orthorhombic Pd2B(110)/cubic TiNiSn(110) interface
functional: ML-r²SCAN+rVV10 with HSE06 band edges
remark: this method failed a lab check
Ec − EF at the interface: 0.14 eV

Fm-3m Ag(111) on I4/mmm Ba3In2O6(001)
functional: ML-r²SCAN+rVV10 with HSE06 band edges
remark: this method failed a lab check
Ec − EF at the interface: -0.03 eV

P-3m1 Ti2O(0001) on Pbam PbZrO3(001)
functional: ML-r²SCAN+rVV10 with HSE06 band edges
remark: this method failed a lab check
Ec − EF at the interface: 0.19 eV

tetragonal Sn(110)/tetragonal CdZnTe2(100) [zincblende (110)] interface
functional: ML-r²SCAN+rVV10 with HSE06 band edges
remark: this method failed a lab check
Ec − EF at the interface: 0.87 eV

cubic LaPt2(110)/orthorhombic Cu2CdSiSe4(010) interface
functional: ML-r²SCAN+rVV10 with HSE06 band edges
remark: this method failed a lab check
Ec − EF at the interface: 0.51 eV

tetragonal Mo2N(001)/tetragonal ZrSiO4(110) interface
functional: ML-r²SCAN+rVV10 with HSE06 band edges
remark: this method failed a lab check
Ec − EF at the interface: 1.58 eV

trigonal PtSe2(0001)/hexagonal GaN(10-10) interface
functional: ML-r²SCAN+rVV10 with HSE06 band edges
remark: this method failed a lab check
Ec − EF at the interface: 1.80 eV

Fm-3m TbAs(100) on Fm-3m CaS(100), fit 2
functional: ML-r²SCAN+rVV10 with HSE06 band edges
remark: this method failed a lab check; 4f levels left out
Ec − EF at the interface: 1.37 eV

orthorhombic CrB4(100)/cubic K2Te(111) interface
functional: ML-r²SCAN+rVV10 with HSE06 band edges
remark: this method failed a lab check
Ec − EF at the interface: 0.30 eV

cubic V3Ge(100)/tetragonal AgAuF4(100) interface
functional: ML-r²SCAN+rVV10 with HSE06 band edges
remark: this method failed a lab check
Ec − EF at the interface: 1.02 eV

monoclinic Ni3Sn4(100)/tetragonal InGaP2(100) [zincblende (110)] interface
functional: ML-r²SCAN+rVV10 with HSE06 band edges
remark: this method failed a lab check
Ec − EF at the interface: 1.02 eV

Im-3m Cs(110) on Pnma MgB4(001)
functional: ML-r²SCAN+rVV10 with HSE06 band edges
remark: this method failed a lab check
Ec − EF at the interface: 0.84 eV

hexagonal WC(10-10)/cubic ZnAl2S4(110) interface, fit 2
functional: ML-r²SCAN+rVV10 with HSE06 band edges
remark: this method failed a lab check
Ec − EF at the interface: 1.29 eV

hexagonal Ti5Si3(10-10)/cubic NaCl(100) interface
functional: ML-r²SCAN+rVV10 with HSE06 band edges
remark: this method failed a lab check
Ec − EF at the interface: 0.79 eV

cubic ScAl3(111)/triclinic HfZrO4(001) [baddeleyite (001)] interface
functional: ML-r²SCAN+rVV10 with HSE06 band edges
remark: this method failed a lab check
Ec − EF at the interface: 1.07 eV

orthorhombic VB(010)/cubic CdS(110) interface
functional: ML-r²SCAN+rVV10 with HSE06 band edges
remark: this method failed a lab check
Ec − EF at the interface: 0.06 eV